Zn in the Ru matrix (T = 900 K)
functional: ML-r²SCAN
grain-boundary segregation free energy ΔG_seg: -0.46 eV

MoPt2Si3 on 6H-SiC(000-1)
functional: ML-r2SCAN with HSE06 band edges
remark: this method failed a lab check
ΦBn: 1.06 eV

TmNiSb (110)/ZnSe (110) interface
functional: ML-r2SCAN+rVV10 with HSE06 band edges
remark: 4f levels left out
valence band offset (TmNiSb relative to ZnSe): 1.51 eV

CsYS₂ (#194)
functional: ML-r2SCAN and r2SCAN+rVV10
ε∞: 4.61